Machine-learning estimates, not calculations

1. alumina [R3̄c, rhombohedral], Sᵢ migration, corundum, q = 0: estimated r2SCAN migration barrier 1.52 eV
2. TaC [Fm-3m], F migration by the interstitial mechanism, rock-salt: surrogate r2SCAN migration barrier 1.34 eV
3. boron nitride [F4̄3m, cubic], W_{B}-Br_{N} pair: ML-predicted HSE06 complex binding energy for neutral pair from neutral constituents (energy cost of separating the pair) 2.72 eV
4. zinc-blende GaAs [F-43m], interstitial Li next to interstitial Na: estimated HSE06 complex binding energy for Liᵢ• + Naᵢ• + 2 e⁻ → (Liᵢ–Naᵢ)× (energy cost of separating the pair) -0.05 eV
5. cubic yttrium oxide [Ia3̄, cubic], Hf_{Y}-B_{Y} pair: surrogate HSE06 complex binding energy for B_{Y}• + Hf_{Y}• → (B_{Y}–Hf_{Y})•• (energy cost of separating the pair) 0.11 eV
6. monoclinic hafnium oxide, In_{Hf}-Ag_{Hf} pair: ML-estimated HSE06 (remark: shallow levels aren't counted) trap level Et − Ev (4-/3-) 2.33 eV
7. zinc sulfide [F4̄3m, cubic], Wᵢ migration, zinc-blende, q = +3: ML-predicted r2SCAN migration barrier 1.4 eV
8. zinc blende Si₀.₅Ge₀.₅, V_{Si}-N_{Si} pair, long-range-ordered alloy: ML-HSE06 complex binding energy for N_{Si}• + V_{Si}× → (N_{Si}–V_{Si})• (energy cost of separating the pair) 0.49 eV
9. beta-silicon carbide, V_{C}-Au_{C} pair: surrogate HSE06 complex binding energy for Au_{C}′ + V_{C}•• → (Au_{C}–V_{C})• (energy cost of separating the pair) 2.68 eV
10. bixbyite In2O3 [Ia-3], Ag on In's site next to Ti on In's site: estimated HSE06 (remark: shallow levels aren't counted) trap level Et − Ev (1-/0) 1.12 eV
11. low quartz (silica), Hᵢ-Cuᵢ pair: ML-predicted HSE06 (remark: shallow levels aren't counted) trap depth Ec − Et (2-/0) 0.59 eV
12. IGZO [P2/m, monoclinic], Nᵢ-Si_{Ga} pair, long-range-ordered alloy: estimated HSE06 complex binding energy for Si_{Ga}• + Nᵢ′ → (Si_{Ga}–Nᵢ)× (energy cost of separating the pair) 0.85 eV
13. zinc telluride, Wᵢ migration, q = 0: ML-predicted HSE06 migration barrier 1.15 eV
14. beta-Ga2O3 [C2/m], Fe on Ga's site next to interstitial Co: ML-predicted HSE06 complex binding energy for Fe_{Ga}× + Coᵢ•• → (Fe_{Ga}–Coᵢ)•• (energy cost of separating the pair) 0.11 eV
15. gallium nitride, O_{N}-Cl_{N} pair: ML-estimated HSE06 complex binding energy for Cl_{N}•• + O_{N}• → (Cl_{N}–O_{N})••• (energy cost of separating the pair) -0.82 eV
16. InGaAs2 [P-4m2], W migration by the interstitial mechanism, ordered zinc-blende, charge +1: ML-r2SCAN migration barrier 0.77 eV
17. germanium dioxide [P4₂/mnm, tetragonal], Asᵢ migration, rutile, q = +3: ML-predicted r2SCAN migration barrier 1.81 eV
18. silicon, Te_{Si}-F_{Si} pair: estimated HSE06 complex binding energy for neutral pair from neutral constituents (energy cost of separating the pair) 2.67 eV
19. monoclinic ZrO2 [P21/c], In on Zr's site next to interstitial F: surrogate HSE06 complex binding energy for In_{Zr}× + Fᵢ× → (In_{Zr}–Fᵢ)× (energy cost of separating the pair) 1.46 eV
20. fluorite calcium fluoride, Cᵢ-C_{F} pair: ML-HSE06 complex binding energy for neutral pair from neutral constituents (energy cost of separating the pair) 3.81 eV
21. 2H-MoS2 [P63/mmc], Nb on Mo's site next to Sc on Mo's site: ML-predicted HSE06 (remark: shallow levels aren't counted) trap level Et − Ev (3-/2-) 1.02 eV
22. wurtzite ZnO [P63mc], Ag on Zn's site next to Cu on Zn's site: surrogate HSE06 complex binding energy for Fermi level at the valence band maximum (energy cost of separating the pair) 0.05 eV
23. lithium tantalate [R3c, rhombohedral], Laᵢ migration, rhombohedral, q = +3: surrogate HSE06 migration barrier 3.05 eV
24. cubic diamond (carbon), Fᵢ-B_{C} pair: estimated HSE06 complex binding energy for B_{C}′ + Fᵢ′ + h⁺ → (B_{C}–Fᵢ)′ (energy cost of separating the pair) 0.28 eV
25. ordered Hf₀.₅Zr₀.₅O₂ [Pc, monoclinic], V_{Hf}-Y_{Hf} pair, long-range-ordered alloy: ML-estimated HSE06 complex binding energy for Fermi level in the middle of the gap (energy cost of separating the pair) -0.45 eV
26. hafnon (hafnium silicate), Clᵢ-In_{Hf} pair: ML-estimated HSE06 complex binding energy for In_{Hf}′ + Clᵢ× → (In_{Hf}–Clᵢ)′ (energy cost of separating the pair) 0.39 eV
27. strontium titanate [I4/mcm, tetragonal], vacancy-assisted diffusion of substitutional Te on O sites, tetragonal, q = +2: ML-estimated r2SCAN migration barrier 1.57 eV
28. ZnSe [F-43m], Si migration by the vacancy mechanism, zinc-blende, on Se's site, paired with a vacancy of Se, charge +2: estimated r2SCAN migration barrier 1.52 eV
29. tungstenite (tungsten disulfide) [P6₃/mmc, hexagonal], Zn_{W}-P_{W} pair: surrogate HSE06 (remark: shallow levels aren't counted) trap depth Ec − Et (2-/1-) 0.74 eV
30. alpha-beryllium oxide, S_{O}-Nb_{Be} pair: estimated HSE06 complex binding energy for Nb_{Be}• + S_{O}× → (Nb_{Be}–S_{O})• (energy cost of separating the pair) 0.81 eV
31. rhombohedral lanthanum aluminate [R3̄c, rhombohedral], Se_{O}-Hf_{La} pair: surrogate HSE06 (remark: shallow levels aren't counted) trap depth Ec − Et (1+/3+) 4.08 eV
32. beta-silicon nitride [P6₃/m, hexagonal], Liᵢ-Ge_{Si} pair: surrogate HSE06 complex binding energy for Fermi level at the conduction band minimum (energy cost of separating the pair) 0.11 eV